At the ML-r²SCAN+rVV10 level, ordered Sn0.5Ge0.5Se [#14] shows a magnetic moment per atom of 0.00 μ_B/atom. At the ML-DFT (r2SCAN) level, RbK4Ba3Pb4Hf4O24 [#215] shows a magnetic moment per atom of 0.01 μ_B/atom.